CaMnH₁₃C₁₈O₁₃ [P1̄] by ML-r2SCAN+rVV10 -> mean electron effective mass 12.3 electron masses
ordered Sr₀.₅Ca₀.₅Cl₂ [F4̄3m], evaluated at temperature T = 300 K by ML-r2SCAN+rVV10 -> isotopically pure lattice thermal conductivity 1.14 W/(m K)